1. WB2(0001)/GeSb2Te4(0001): ML-r²SCAN+rVV10 with HSE06 band edges (remark: this method failed a lab check) Schottky barrier to the conduction band -0.12 eV
2. Zr3NbSn2C2 (space group P3m1, no. 156), (0001) facet: ML-RPBE RPBE-calculated adsorption energy E_ads for COOH -2.55 eV
3. WLu on amorphous Al2O3: ML-r²SCAN (remark: a learned potential made the glass; this method failed a lab check) metal gate effective work function 3.42 eV
4. CaPdAg (space group Imma): ML-r²SCAN bare plasma frequency ωpl 4.59 eV
5. Ba2BSe2F15 (space group Cmcm, no. 63): ML-r²SCAN average lattice thermal conductivity κL at 300 K without isotope scattering (Boltzmann transport equation, r2SCAN) 0.73 W/(m K)
6. zirconium (space group I41/amd, no. 141), isolated Ir solute atom: ML-r²SCAN E_sol relative to the pure solute element -1.16 eV
7. LaSc4In5 (space group P4/mmm): ML-r²SCAN bare plasma frequency ωpl 3.14 eV
8. Sc8Zr4In (space group C2/m, no. 12), (20-1) facet: ML-r²SCAN E_surf 1.39 J m-2
9. TiAl2Cu3Pt3 (space group P1, no. 1), neutral platinum monovacancy, Pt-rich: ML-r²SCAN defect formation enthalpy ΔHf 2.20 eV
10. Y5AsSe5 (space group C2/m, no. 12), (111) facet: ML-r²SCAN E_surf 0.61 J m-2
11. Pm-3n Nb3Te(111) on R-3m RbLaO2(10-14): ML-r²SCAN+rVV10 (remark: this method failed a lab check) work per unit area to separate the interface into two free surfaces 1.57 J m-2
12. FeSi(110)/Si(111) interface: ML-r²SCAN+rVV10 with HSE06 band edges VBO (film − the substrate) -0.09 eV